crystal & symmetry & functional & remark & result \\
\hline
Pd(111) on TaN-ended TaN(10−11) (tungsten carbide structure) & - & ML-r2SCAN+rVV10 & this method failed a lab check & work of separation 3.79 J m⁻² \\
amorphous As30Ge11Se44Te15 & - & ML-DFT (r2SCAN) & a learned potential made the glass & static relative permittivity ε_r 12.2 \\
ZrPtAu2 & Pmmn & ML-DFT (r2SCAN) & - & E_form -0.72 eV/atom \\
Sr2Pt4Mn3As & P-4m2 & ML-DFT (r2SCAN) & - & E_form -0.79 eV/atom \\
MgSi2NiO6 & Pmma & ML-DFT (r2SCAN) & - & electronic contribution to the dielectric constant from r2SCAN 2.90 \\
melt-quenched amorphous B-H-C (27 at.% H and 26 at.% C, balance B, 1.558 g/cm3) & - & ML-r2SCAN+rVV10 & a learned potential made the glass & formation energy relative to the pure elements 0.20 eV/atom \\
Pd4Cu3Al2 & P-3m1 & ML-DFT (r2SCAN) & - & bulk elastic modulus 170 GPa \\
barium stannate/La0.5Bi0.5LuO3 heterojunction, strained to BaSn0.75Ge0.25O3 (001) & - & an ML model of a dielectric-dependent hybrid + spin-orbit coupling & this method failed a lab check & E_c(second layer) - E_c(first layer) 2.28 eV \\
Al9Tl3Se4S12 & R-3m & ML-optB88-vdW & - & E_form -0.97 eV/atom \\
Cs5U3Tl3W2O25 & P1 & ML-r2SCAN+U & - & effective mass of electrons 19.3 m_e \\
melt-quenched amorphous Ta0.82La0.14Lu0.04O2.32 & - & ML-DFT (r2SCAN) & a learned potential made the glass & static relative permittivity ε_r 19.0 \\
Mn9ZnCr4Ni2Sn2(100) surface & Pmmn & ML-DFT (r2SCAN) & - & surface formation energy 1.46 J m⁻² \\